Values estimated by a neural network for real and hypothetical materials:

| Formula | Symmetry | Case | Theory | Result |
|---|---|---|---|---|
| VNi12CuMg2 | I4/mmm | (111) surface | ML-BEEF-vdW, on RPBE's structures | adsorption energy of O by BEEF-vdW -0.94 eV |
| Ho₂Rh₃In₅ | Ibam | (101) surface plane | ML-RPBE | adsorption energy of H by RPBE -0.37 eV |
| KW₆Te₈ | R-3 | (10-11) surface plane | ML-RPBE | adsorption energy of C by RPBE 3.16 eV |
| Y4NiB14 | P4/mnc | (112) surface | ML-DFT-r2SCAN | adsorption energy of O by r2SCAN -2.48 eV |